Task: estimate the ML-r2SCAN result for ScMg2Rh(100) (Pnma).
Answer: work function 3.2 eV

Q: What does ML-r2SCAN+rVV10 give for K–Si–H glass (74 at.% K, 14 at.% Si and 12 at.% H, 2.146 g/cc) (remark: a learned potential made the glass)?
A: The formation energy is -0.2 eV/atom.

Task: estimate the ML-r2SCAN+rVV10 result for bilayer LiOH3I (remark: this method failed a lab check).
Answer: work of separation 0.32 J/m²

Q: What does ML-r2SCAN give for Y2NiIr3Si4 (P-4m2)?
A: The energy of formation is -1.0 eV per atom.